# Learned estimates of DFT results for real and hypothetical materials (not calculations)

ML-hybrid DFT (HSE06) run on tetragonal Sr3P2 [I-42d, #122], (001)-oriented surface, from the bulk band edges finished: VBM depth below vacuum = 3.48 eV
ML-hybrid DFT (HSE06) run on triclinic CuMn2O4 [P-1, #2], (101)-oriented surface, from the bulk band edges finished: VBM depth below vacuum = 5.80 eV
ML-r²SCAN+rVV10 run on orthorhombic GaS [Pnma, #62], (201)-oriented surface, from the bulk band edges finished: VBM depth below vacuum = 5.95 eV
ML-hybrid DFT (HSE06) run on Mn2Ga2O7 [C2/m], (010) surface, from the bulk band edges finished: VBM depth below vacuum = 7.98 eV